Q: What does ML-r2SCAN+rVV10 give for Nb–Ge–B–O glass (16.7 at.% Nb, 8.5 at.% Ge, 6.3 at.% B and 68.4 at.% O) (remark: a learned potential made the glass)?
A: The Young's modulus of elasticity is 55 GPa.

Task: estimate the ML-r2SCAN+rVV10 result for Tl3Ca3NaK2Br12 in Pna21.
Answer: formation enthalpy -1.81 eV/atom

Task: estimate the ML-DFT (r2SCAN) result for V5B12 in C2/m.
Answer: average linear thermal expansion coefficient at 300 K 5.4 ×10⁻⁶ K⁻¹

Q: What does ML-r2SCAN+rVV10 give for CoV2Al4Mn2SrF30 in C2?
A: The formation enthalpy is -3.41 eV/atom.

Task: estimate the ML-DFT (r2SCAN) result for PdCaTeO6 in P-31c.
Answer: shear modulus 57 GPa

Q: What does ML-r2SCAN+U give for Ni5Zn4Te3O18 in C2/c?
A: The formation enthalpy is -1.39 eV/atom.

Task: estimate the ML-DFT (r2SCAN) result for Zr2VB2Os5Pt3Se in P2/m.
Answer: shear modulus 114 GPa

Task: estimate the ML-DFT (r2SCAN) result for non-crystalline FeSiB (atomic ratio Fe:Si:B = 61:8:31) (remark: a learned potential made the glass).
Answer: gravimetric density 6.80 g/cm³

Q: What does ML-r2SCAN+rVV10 give for Bi2Ta3K21Se12Cl18 in Amm2?
A: The effective mass (holes) is 4.7 m0.

Q: What does ML-DFT (r2SCAN) give for the (10-14) surface plane of Ir8YSr3 in R3m?
A: The work function φ is 3.30 eV.

Q: What does ML-DFT (r2SCAN) give for the (110) surface plane of Co8Mn3TiSi4 in Pm-3m?
A: The E_surf is 2.38 J/m2.

Task: estimate the ML-DFT (r2SCAN) result for Sr2Ta3NbV2CrFe3 in P3m1.
Answer: formation enthalpy 0.15 eV/atom

Q: What does ML-DFT (r2SCAN) give for the (001) surface of CsLaSe4 in P4/nbm?
A: The ionisation energy is 1.40 eV.

Task: estimate the ML-r2SCAN+rVV10 result for amorphous Co68Al27La5 oxide (remark: a learned potential made the glass).
Answer: Young's modulus of elasticity 118 GPa

Task: estimate the ML-r2SCAN+rVV10 result for Ge2Te3 in P-31c.
Answer: effective mass (holes) 0.75 m0

Q: What does ML-r2SCAN+rVV10 give for AlC glass (atomic ratio Al:C = 42:58, ρ = 3.013 g/cm³) (remark: a learned potential made the glass)?
A: The Young's modulus of elasticity is 314 GPa.

Q: What does ML-DFT (r2SCAN) give for CuZr on amorphous Al2O3 (remark: a learned potential made the glass)?
A: The ideal work of separation with unrelaxed surfaces is 2.91 J/m2.

Q: What does ML-r2SCAN+rVV10 give for Hg2W3MoSe6S2 in R-3m (at 300 K)?
A: The κ_lat without phonon-isotope scattering is 7.6 W/(m K).

Task: estimate the ML-r2SCAN+U result for CuSrLiO2 in I4/mmm.
Answer: m_e* 0.64 m0

Task: estimate the ML-r2SCAN+rVV10 result for Sn4OS3 in Pmn21 (at 300 K).
Answer: κ_lat without phonon-isotope scattering 1.74 W/(m K)

Q: What does ML-DFT (r2SCAN) give for the (0001) surface plane of titanium monoselenide in P-6m2?
A: The work function φ is 4.98 eV.

Q: What does ML-DFT (r2SCAN) give for the (01-11) surface plane of Ta2HfC3 in P-3m1?
A: The work function φ is 3.43 eV.

Task: estimate the ML-DFT (r2SCAN) result for a dilute Sb solute in Ta in Im-3m.
Answer: enthalpy of solution from the pure element -0.46 eV

Task: estimate the ML-r2SCAN+rVV10 result for Ba2Mg3O5 in Cmc21.
Answer: estimated band gap 3.57 eV